# Approximate values from a learned model for real and hypothetical materials (not calculations)

Calculations on the dilute limit of Co doping in A15 W with ML-r²SCAN yield an enthalpy of solution from the pure element of 0.76 eV.

With ML-r²SCAN, we obtain for the (310) face of FeRh₄Ga (C2/m) an oxygen adsorption energy calculated with the r²SCAN functional of -0.05 eV.